Surrogate-model predictions

When PaAs$_{2}$(001) [P4/nmm]/sodium bismuthate (0001) [R$\bar{3}$] is calculated with surrogate r2SCAN+rVV10 (remark: this method failed a lab check: work of separation), the work of separation is 4.62 J/m².

We ran surrogate r2SCAN+rVV10 on InGaO$_{3}$(0001) [P6$_{3}$/mmc]/barium germanate (001) [P2$_{1}$2$_{1}$2$_{1}$] and found that its work of separation is 1.22 J/m².

When magnesium oxide (100) [Fm$\bar{3}$m]/barium orthostannate (001) [I4/mmm] is calculated with surrogate r2SCAN+rVV10, the work of separation is 0.79 J/m².

We ran surrogate r2SCAN+rVV10 on HfMo$_{2}$(110) [Fd$\bar{3}$m]/tetraindium tritelluride (010) [Pnnm] (remark: this method failed a lab check: work of separation) and found that its work of separation is 1.96 J/m².